Estimates for ideal, clean interfaces

ML-estimated r2SCAN+rVV10 gives Sb (0001) deposited on MoB (110) (remark: this method has passed no lab check, and failed one on pairs that react) an interfacial cleavage energy of 1.3 J/m2.
ML-estimated r2SCAN+rVV10 gives the BaAg₅ (0001)/BaNbO₃ (110) interface a work of separation (WoS) of 1.1 J/m2.
ML-estimated r2SCAN+rVV10 predicts that the BaZnF₄ (010)/Ba₂ZrO₄ (001) interface has a work of separation (WoS) of 0.7 J/m2.
ML-estimated r2SCAN+rVV10 predicts that the NiSb (0001)/ZrMo₂O₈ (201̄) interface (remark: this method failed a lab check: work of separation) has a work of separation (WoS) of 1.8 J/m2.
ML-estimated r2SCAN+rVV10 predicts that Im-3m Ta(110) on P4/nmm BaZrN2(001) (remark: this method failed a lab check: work of separation) has a work of separation (WoS) of 1 J/m2.
ML-estimated r2SCAN+rVV10 predicts that the ZrPtGe (101)/Ag₃AsS₃ (112̄0) interface (remark: this method failed a lab check: work of separation) has a work of separation (WoS) of 1.7 J/m2.
ML-estimated r2SCAN+rVV10 predicts that the CuAlS₂ (110)/Sr₂SnS₄ (100) interface has a work of separation (WoS) of 0.8 J/m2.
ML-estimated r2SCAN+rVV10 gives the Bi (011̄2)/ZnSiO₃ (110) interface (remark: this method failed a lab check: work of separation) a work of separation (WoS) of 0.4 J/m2.
ML-estimated r2SCAN+rVV10 gives Be (0001) deposited on SrO-terminated SrTiO₃ (001) (remark: this method failed a lab check: a work of adhesion's change between two substrates) an interfacial cleavage energy of 1 J/m2.
ML-estimated r2SCAN+rVV10 gives P63/mmc ZrNi3(0001) on P6/mmm NbAu2(10-10) a work of separation (WoS) of 4.8 J/m2.
ML-estimated r2SCAN+rVV10 predicts that the NbB₂ (101̄1)/LaCuO₃ (112̄0) interface has a work of separation (WoS) of 3.1 J/m2.
ML-estimated r2SCAN+rVV10 gives the InSbS₃ (001)/K₂Se₃ (110) interface a work of separation (WoS) of 0.3 J/m2.
ML-estimated r2SCAN+rVV10 gives CoAl(110) on YF3(111) (β-YF3 structure) (remark: this method failed a lab check: a work of adhesion's change between two substrates) an interfacial cleavage energy of 0.7 J/m2.
ML-estimated r2SCAN+rVV10 gives P63/mmc Be(0001) on P6/mmm LaZn5(11-21) a work of separation (WoS) of 2.4 J/m2.
ML-estimated r2SCAN+rVV10 predicts that P6422 TaSi2(0001) on R-3m Cs2O(0001) (remark: this method failed a lab check: work of separation) has a work of separation (WoS) of 0.5 J/m2.
ML-estimated r2SCAN+rVV10 predicts that Pnma Sr3GeO(100) on Fddd Sc2S3(001) has a work of separation (WoS) of 1.5 J/m2.
ML-estimated r2SCAN+rVV10 gives the HoTe (100)/TmN (100) interface (remark: this method failed a lab check: work of separation) a work of separation (WoS) of 1 J/m2.
ML-estimated r2SCAN+rVV10 predicts that Fd-3m Bi2Ru2O7(110) on Fm-3m Cu(100) has a work of separation (WoS) of 1.9 J/m2.
ML-estimated r2SCAN+rVV10 gives CuPd (110) deposited on Si-terminated Mo₃Si (110) (remark: this method has passed no lab check, and failed one on pairs that react) an interfacial cleavage energy of 3.8 J/m2.
ML-estimated r2SCAN+rVV10 gives F-43m BAs(111)B on Imma Ca3GeO(110) a work of separation (WoS) of 1.9 J/m2.
ML-estimated r2SCAN+rVV10 predicts that the TbZn (110)/TaTe₂ (201̄) interface has a work of separation (WoS) of 1.4 J/m2.
ML-estimated r2SCAN+rVV10 gives the Ti₂GaN (0001)/TlF₃ (101) interface (remark: this method failed a lab check: work of separation) a work of separation (WoS) of 8.9 J/m2.
ML-estimated r2SCAN+rVV10 gives Pm-3m NdCd(110) on Pnma YAlO3(001) (remark: this method failed a lab check: work of separation) a work of separation (WoS) of 1.8 J/m2.
ML-estimated r2SCAN+rVV10 gives the Mo₃B₂ (100)/Pb (100) interface a work of separation (WoS) of 2.2 J/m2.
ML-estimated r2SCAN+rVV10 predicts that the MoSe₂ (0001)/LaLuO₃ (100) interface has a work of separation (WoS) of 0.5 J/m2.
ML-estimated r2SCAN+rVV10 predicts that P42/mnm Ti2N(210) on Fm-3m HgPo(100) has a work of separation (WoS) of 2.6 J/m2.
ML-estimated r2SCAN+rVV10 predicts that the MnPt (001)/MgCN₂ (011̄2) interface (remark: this method failed a lab check: work of separation) has a work of separation (WoS) of 0.8 J/m2.
ML-estimated r2SCAN+rVV10 gives P4/nmm TmOI(001) on P21/c LaTaO4(100) a work of separation (WoS) of 0.4 J/m2.
ML-estimated r2SCAN+rVV10 gives the BaNb₂O₆ (001)/hexagonal ZnS (101̄0) interface a work of separation (WoS) of 0.7 J/m2.
ML-estimated r2SCAN+rVV10 gives Fd-3m Co3O4(100) on Pm-3m KMgF3(100) a work of separation (WoS) of 1.3 J/m2.
ML-estimated r2SCAN+rVV10 predicts that the ScPd₃ (100)/GdSb (100) interface has a work of separation (WoS) of 2.7 J/m2.
ML-estimated r2SCAN+rVV10 predicts that the CaMg₂Bi₂ (0001)/cubic CdS (111)A interface has a work of separation (WoS) of 0.9 J/m2.